Surrogate-model predictions

With surrogate HSE06, we obtain for platinum replacing a silicon atom paired with an extra, interstitial manganese atom in diamond cubic Si (Fd-3m) (remark: shallow levels aren't counted) a transition level above valence band (+2/+1) of 0.04 eV.
Calculations on an empty O lattice site directly beside a single Ni interstitial in monoclinic HfO2 with ML-estimated HSE06 (remark: shallow levels aren't counted) yield a 0/-1 ionization level above the VBM of 4.98 eV.